Surrogate-model predictions

With ML-r2SCAN+rVV10, we obtain for P42/mnm RuO2(100) on P21/c NdSe2(100) (remark: this method failed a lab check: work of separation) a work of separation of 1.1 J/m². Calculations on a film of P6₃/mmc Dy (10-10) on P6/mmm YSi₂ (11-20) with ML-r2SCAN+rVV10 yield a work of separation of 2.3 J/m². Calculations on a film of Pnma Pt₂Ge₃ (001) on P4/mmm FePd (101) with ML-r2SCAN+rVV10 yield a work of separation of 2.6 J/m². Calculations on Fm-3m Pd(111) on Cmcm ZrTe5(010) with ML-r2SCAN+rVV10 yield a work of separation of 1.4 J/m². With ML-r2SCAN+rVV10, we obtain for Fdd2 Ag2O3(010) on R-3 ZnTiO3(10-14) a work of separation of 1.4 J/m². With ML-r2SCAN+rVV10, we obtain for Immm Sr2PdO3(001) on R-3c AlF3(0001) a work of separation of 0.5 J/m². Calculations on a film of P6/mmm YCu₅ (10-10) on Pmn2₁ Cu₂HgSiS₄ (010) with ML-r2SCAN+rVV10 (remark: this method failed a lab check: work of separation) yield a work of separation of 1.7 J/m². With ML-r2SCAN+rVV10, we obtain for a film of Fm-3m BaSe (100) on Cmcm InBr (010) a work of separation of 0.5 J/m².